Output of a DFT surrogate for known or invented materials (not simulated directly)

[ML-r2SCAN] F8 Li2 Na1 Ru1 in Cmmm: cohesive energy = 4.00 eV/atom
[ML-r2SCAN+rVV10] Al1 Bi1 Cs1 Sb3 in Pnma: cohesive energy = 2.86 eV/atom
[ML-r2SCAN+rVV10] In1 Se2 in Cmcm: cohesive energy = 3.13 eV/atom
[ML-r2SCAN] TiVGeC in P63mc: cohesive energy = 5.95 eV/atom